Task: estimate the ML-r²SCAN+rVV10 result for amorphous Si93Fe7 oxynitride with 50% N (remark: a learned potential made the glass).
Answer: Young's modulus 162 GPa

Q: What does ML-r²SCAN give for the VPt2/BP(001) contact?
A: The interfacial energy γ is 1.32 J/m².

Task: estimate the ML-r²SCAN result for a neutral O vacancy in NbSi7O16 (P1) (O-rich).
Answer: E_form 5.01 eV

Task: estimate the ML-r²SCAN and r²SCAN+rVV10 result for TiTa2O7 (P6_3/mmc).
Answer: electronic dielectric constant 4.72

Task: estimate the ML-r²SCAN result for a dilute Cu impurity in gold.
Answer: solution energy referenced to the solute's elemental chemical potential 0.02 eV

Q: What does ML-PBEsol give for Mo2CrN (P6_3/mmc)?
A: The formation energy is -0.29 eV per atom.

Task: estimate the ML model of a learned potential result for amorphous Ge26Se74.
Answer: mass per unit volume 3.88 g/cm3

Q: What does ML-HSE06+SOC give for the In0.5Ga0.5As0.3125P0.6875/AlAs heterojunction grown on Si(001) (remark: this method failed a lab check)?
A: The CBM of AlAs relative to In0.5Ga0.5As0.3125P0.6875 is -0.08 eV.